Estimated by a model fitted to DFT

film of Im3̄m K (111) on P3̄m1 HfS₂ (0001) | surrogate r2SCAN+rVV10 (remark: this method failed a lab check: work of separation) | work of interfacial separation 0.98 J/m2
film of Cmc2₁ ZrGeTe₄ (010) on I4̄2d ZnSiAs₂ (101) | surrogate r2SCAN+rVV10 | work of interfacial separation 0.2 J/m2
Im-3m Ta(110) on P63mc CdS(11-20) | surrogate r2SCAN+rVV10 (remark: this method failed a lab check: work of separation) | work of interfacial separation 2.55 J/m2
film of R3̄m CuAlO₂ (011̄2) on Fm3̄m NaI (100) | surrogate r2SCAN+rVV10 | work of interfacial separation 0.37 J/m2
film of R3̄m NaN₃ (011̄2) on Fm3̄m BaTe (100) | surrogate r2SCAN+rVV10 | work of interfacial separation 0.37 J/m2
film of P6₃/mmc MoS₂ (0001) on P2₁/c LaTaO₄ (001) | surrogate r2SCAN+rVV10 | work of interfacial separation 0.41 J/m2
film of P6₃/mmc Hf (0001) on Pa3̄ FeS₂ (100) | surrogate r2SCAN+rVV10 (remark: this method failed a lab check: work of separation) | work of interfacial separation 3.34 J/m2
Fm-3m Ac(111) on Fm-3m LiF(100) | surrogate r2SCAN+rVV10 (remark: this method failed a lab check: work of separation) | work of interfacial separation 0.34 J/m2
film of Pm3̄m CoAl (110) on I4/mcm Ta₂Ni (211) | surrogate r2SCAN+rVV10 | work of interfacial separation 4.48 J/m2
I4/mcm Mo5Ge3(110) on Pnma CoB(110) | surrogate r2SCAN+rVV10 | work of interfacial separation 4.29 J/m2
film of P6₃/mmc Hf (101̄1) on P6₃/mmc LaSeF (101̄2) | surrogate r2SCAN+rVV10 (remark: this method failed a lab check: work of separation) | work of interfacial separation 1.95 J/m2
film of I4/mcm CuAl₂ (110) on P4₂/mnm MoO₂ (100) | surrogate r2SCAN+rVV10 | work of interfacial separation 2.37 J/m2
Ni (111) on WSi₂ (101) | surrogate r2SCAN+rVV10 (remark: this method has passed no lab check, and failed one on pairs that react) | work of separation (WoS) 4.46 J/m2
film of P6̄m2 WN (0001) on Pnma BaI₂ (001) | surrogate r2SCAN+rVV10 (remark: this method failed a lab check: work of separation) | work of interfacial separation 0.81 J/m2
P-3m1 SrMg2As2(10-11) on Fm-3m Na2Te(110) | surrogate r2SCAN+rVV10 | work of interfacial separation 0.46 J/m2
film of P4/nmm ZrS (001) on P6₃/mmc Sc₂O₂S (0001) | surrogate r2SCAN+rVV10 (remark: this method failed a lab check: work of separation) | work of interfacial separation 0.5 J/m2